None of the values below was calculated or measured; each is a machine-learned estimate of what the named method would yield. Some random noise has been added.

According to ML-estimated HSE06, the binding energy (separated minus paired, all defects neutral) for N occupying one S site as a nearest neighbour of the Cu adatom in monolayer WS<sub>2</sub> equals 2.9 eV.
We consider the vacancy–Se complex (Vac$_{Hf}$–Se$_{O}$) in monoclinic hafnium oxide, for which the ML-estimated HSE06 binding energy (positive if they attract) (between neutral defects) is 5.8 eV.
Within ML-estimated HSE06, the pair binding energy (neutral pair from neutral constituents, > 0 is attractive) for Ta_Si–N_O in zircon-type ZrSiO4 comes to 3.8 eV.
Entry for the scandium–aluminum complex (Sc(i)–Al(Y)) in cubic Y2O3 (Ia-3): ML-estimated HSE06 binding energy Eb for neutral defects (energy released on pairing) = 2.1 eV.
